La12SnGe4Se28 (P1)
functional: ML-r2SCAN shifted to the HSE06 gap
static electronic birefringence: 0.0216

lithium holmium tungsten oxide (LiHoW2O8) (P2/c)
functional: ML-r2SCAN shifted to the HSE06 gap
static electronic birefringence: 0.092

strontium magnesium nickel fluoride (SrMg2NiF8) (Cmmm)
functional: ML-r2SCAN+U shifted to the HSE06 gap
static electronic birefringence: 0.0240

Sc5As4H11C6N4 (Cc)
functional: ML-r2SCAN+rVV10 shifted to the HSE06 gap
static electronic birefringence: 0.205

Sr2P2O7 (Imma)
functional: ML-r2SCAN shifted to the HSE06 gap
static electronic birefringence: 0.0139

barium titanium tantalum oxide (Ba7Ti2Ta4O21) (R-3m)
functional: ML-r2SCAN shifted to the HSE06 gap
static electronic birefringence: 0.075

C4H12N10O8 (P-1)
functional: ML-r2SCAN+rVV10 shifted to the HSE06 gap
static electronic birefringence: 0.57

NiAlTeO6 (P42nm)
functional: ML-r2SCAN+U shifted to the HSE06 gap
static electronic birefringence: 0.239

SrBr4C2O6 (P-1)
functional: ML-r2SCAN+rVV10 shifted to the HSE06 gap
static electronic birefringence: 0.38

Ce3InVS7 (P63)
functional: ML-r2SCAN shifted to the HSE06 gap
static electronic birefringence: 0.043

RbSrTiO3(OH) (P2_1)
functional: ML-r2SCAN shifted to the HSE06 gap
static electronic birefringence: 0.038

rubidium copper plutonium sulfide (Rb2Cu2PuS4) (C2/m)
functional: ML-r2SCAN shifted to the HSE06 gap
static electronic birefringence: 0.72

strontium indium neptunium bromide (SrIn2NpBr8) (R3)
functional: ML-r2SCAN+rVV10 shifted to the HSE06 gap
static electronic birefringence: 0.040

strontium aluminum antimonide (Sr3Al2Sb4) (Pnma)
functional: ML-r2SCAN+rVV10 shifted to the HSE06 gap
static electronic birefringence: 0.127

cesium cadmium lead sulfide (Cs2CdPb3S8) (R3m)
functional: ML-r2SCAN+rVV10 shifted to the HSE06 gap
static electronic birefringence: 0.205

MnSiO3 (R-3)
functional: ML-r2SCAN+U shifted to the HSE06 gap
static electronic birefringence: 0.0110

K3Na3CaSnS5 (P4/nmm)
functional: ML-r2SCAN+rVV10 shifted to the HSE06 gap
static electronic birefringence: 0.068

Rb2Na2TeS (P4mm)
functional: ML-r2SCAN+rVV10 shifted to the HSE06 gap
static electronic birefringence: 0.0183

yttrium telluride (Y2Te3) (Pnma)
functional: ML-r2SCAN shifted to the HSE06 gap
static electronic birefringence: 0.113

zinc calcium telluride (Zn4CaTe5) (R-3m)
functional: ML-r2SCAN+rVV10 shifted to the HSE06 gap
static electronic birefringence: 0.066

Ag2YHCl4 (P4/mmm)
functional: ML-r2SCAN shifted to the HSE06 gap
static electronic birefringence: 0.050

SrLaMnPbO6 (P1)
functional: ML-r2SCAN+U shifted to the HSE06 gap
static electronic birefringence: 0.110

cesium rubidium bismuth oxide (CsRbBi2O4) (C2)
functional: ML-r2SCAN shifted to the HSE06 gap
static electronic birefringence: 0.124

fergusonite DyNbO4
functional: ML-r2SCAN shifted to the HSE06 gap
static electronic birefringence: 0.113

potassium zirconium molybdenum nitride (K2ZrMoN4) (I-4)
functional: ML-r2SCAN shifted to the HSE06 gap
static electronic birefringence: 0.030

K2S2O7 (C2/c)
functional: ML-r2SCAN shifted to the HSE06 gap
static electronic birefringence: 0.0171

Rb2VTe3O12 (R-3m)
functional: ML-r2SCAN shifted to the HSE06 gap
static electronic birefringence: 0.114

cesium silver zinc fluoride (CsAg2Zn2F7) (I4/mmm)
functional: ML-r2SCAN shifted to the HSE06 gap
static electronic birefringence: 0.0044

rubidium bismuth neptunium telluride (Rb2BiNpTe4) (P2/m)
functional: ML-r2SCAN+rVV10 shifted to the HSE06 gap
static electronic birefringence: 0.33

C10H15CaHfO9P2 (P-1)
functional: ML-r2SCAN+rVV10 shifted to the HSE06 gap
static electronic birefringence: 0.135

sodium lithium indium oxide (Na9Li3In2O9) (Pnma)
functional: ML-r2SCAN shifted to the HSE06 gap
static electronic birefringence: 0.0129

cesium potassium bismuth phosphide (Cs9K3Bi4P8) (P2_1)
functional: ML-r2SCAN+rVV10 shifted to the HSE06 gap
static electronic birefringence: 0.210